ML-r2SCAN gives LuNi4Ir (F-43m) an elastic constant C12 of 138 GPa.